Q: What does ML-r2SCAN+rVV10 with HSE06 band edges give for an AlSb(110)/BeO(10-10) heterostructure?
A: The barrier height for holes going from AlSb to BeO is 4.44 eV.

Task: estimate the ML-r2SCAN+rVV10 with HSE06 band edges result for Co(0001) on TiO2(100) (rutile structure).
Answer: electron injection barrier 0.37 eV

Task: estimate the ML-DFT (r2SCAN) result for a neutral Ca vacancy in CsCa14Ta7In10Au2 in C2 (Ca-rich).
Answer: formation enthalpy 1.42 eV

Q: What does ML-r2SCAN+rVV10 give for amorphous Te0.73S0.27 (remark: a learned potential made the glass)?
A: The Young's modulus is 18.0 GPa.

Q: What does ML-r2SCAN+rVV10 give for YBr3 in bilayer form (remark: this method failed a lab check)?
A: The energy per unit area required to separate the layers is 0.160 J m⁻².

Task: estimate the ML model of a learned potential result for amorphous silicon strontium oxynitride (Sr/(Si+Sr) = 0.31, N/(N+O) = 0.4).
Answer: density ρ 3.32 g cm⁻³

Task: estimate the ML-r2SCAN+rVV10 result for a film of SnSe(010) [Cmcm] on Sr3Ti2O7(001) (remark: this method failed a lab check).
Answer: work per unit area to separate the interface into two free surfaces 0.52 J m⁻²

Q: What does ML-r2SCAN+rVV10 with HSE06 band edges give for Cu3Sn(100) on Mg3NF3(100) (remark: this method failed a lab check)?
A: The electron injection barrier is 2.64 eV.